# Neural-network predictions for possibly hypothetical materials (not simulated directly)

We ran ML-r2SCAN+D3 on amorphous Ge13Se64S23 (at.%) (remark: a learned potential made the glass) and found that its form. energy is -0.02 eV per atom. When amorphous Se18S82 (at.%) is calculated with ML-r2SCAN+D3 (remark: a learned potential made the glass), the form. energy is 0.03 eV per atom. When amorphous Sb26Si15Se59 is calculated with ML-r2SCAN+D3 (remark: a learned potential made the glass), the form. energy is -0.27 eV per atom. When amorphous Ga14Si12Te74 is calculated with ML-r2SCAN+D3 (remark: a learned potential made the glass), the form. energy is -0.05 eV per atom. When amorphous As48Ta40Sr12 oxynitride with 8% N is calculated with ML-r²SCAN (remark: a learned potential made the glass), the form. energy is -2.40 eV per atom. We ran ML-r2SCAN+D3 on amorphous Ge24As23S53 (at.%) (remark: a learned potential made the glass) and found that its form. energy is -0.15 eV per atom. We ran ML-r²SCAN on amorphous Ta62Al38 oxynitride with 40% N (remark: a learned potential made the glass) and found that its form. energy is -2.15 eV per atom. We ran ML-r²SCAN on amorphous Al61La30Ti9 oxide (remark: a learned potential made the glass) and found that its form. energy is -3.33 eV per atom.